Q: What does ML-r2SCAN with HSE06 band edges give for a Li atom occupying a Sr lattice site (Li(Sr)) in Sr6ZrO8 (strontium zirconium oxide) (#225) (remark: further charges may be stable)?
A: The E(0/-1) - E_VBM is 1.1 eV.

Q: What does ML-DD-RSH-CAM give for a Pd atom occupying a Mg lattice site (Pd(Mg)) in Y2MgSe4 (yttrium magnesium selenide) (#227) (remark: further charges may be stable)?
A: The E(0/-1) - E_VBM is 1.8 eV.

Q: What does ML-DD-RSH-CAM give for a missing Se atom (v(Se)) in ordered GeSe1.5S0.5 (#8) (remark: further charges may be stable)?
A: The E(0/-1) - E_VBM is 2.6 eV.

Task: estimate the ML-r2SCAN with HSE06 band edges result for a missing S atom (v(S)) in ordered Mg0.25Hg0.75S (#121) (remark: further charges may be stable).
Answer: E(0/-1) - E_VBM 1.5 eV

Q: What does ML-r2SCAN with HSE06 band edges give for a C atom occupying a Sb lattice site (C(Sb)) in Y3Cu3Sb4 (yttrium copper antimonide) (#220) (remark: further charges may be stable)?
A: The E(0/-1) - E_VBM is 0.1 eV.

Q: What does ML-r2SCAN with HSE06 band edges give for interstitial O (O(i)) in Sr3Mo2O9 (strontium molybdenum oxide) (#167) (remark: further charges may be stable)?
A: The E(0/-1) - E_VBM is 2.7 eV.

Q: What does ML-HSE give for As on S's site in CuSCN (R3m) (remark: further charges may be stable)?
A: The E(0/-1) - E_VBM is 1.2 eV.

Task: estimate the ML-r2SCAN with HSE06 band edges result for a Mg atom occupying an Y lattice site (Mg(Y)) in Sr6Y2Al4O15 (strontium yttrium aluminum oxide) (#5) (remark: further charges may be stable).
Answer: E(0/-1) - E_VBM 1.4 eV

Q: What does ML-r2SCAN+rVV10 with HSE06 band edges give for a vanadium atom occupying a W lattice site in ordered W0.5Mo0.5S2 (#164) (remark: further charges may be stable)?
A: The E(0/-1) - E_VBM is 0.1 eV.

Q: What does ML-DD-RSH-CAM give for Sn on As's site in MgSnAs2 (I-42d) (remark: further charges may be stable)?
A: The E(0/-1) - E_VBM is 1.0 eV.

Task: estimate the ML-r2SCAN with HSE06 band edges result for a vanadium atom occupying a Nb lattice site in corundum-type Mg4Nb2O9 (remark: further charges may be stable).
Answer: E(0/-1) - E_VBM 3.6 eV

Q: What does ML-r2SCAN with HSE06 band edges give for a F atom occupying a Te lattice site (F(Te)) in Mg2MoO4(TeO3) (#4) (remark: further charges may be stable)?
A: The E(0/-1) - E_VBM is 2.4 eV.

Q: What does ML-r2SCAN with HSE06 band edges give for a Zr atom occupying an Al lattice site (Zr(Al)) in ordered Ga0.75Al0.25N (#215) (remark: further charges may be stable)?
A: The E(0/-1) - E_VBM is 4.0 eV.

Task: estimate the ML-r2SCAN with HSE06 band edges result for K vacancy in KSrBO3 (P63/mmc) (remark: further charges may be stable).
Answer: E(0/-1) - E_VBM 1.2 eV

Task: estimate the ML-DD-RSH-CAM result for a Li atom occupying a Mg lattice site (Li(Mg)) in MgMoO4 (magnesium molybdenum oxide) (#12) (remark: further charges may be stable).
Answer: E(0/-1) - E_VBM 2.6 eV

Q: What does ML-r2SCAN with HSE06 band edges give for a missing O atom (v(O)) in MnSiO3 (#148) (remark: further charges may be stable)?
A: The E(0/-1) - E_VBM is 4.8 eV.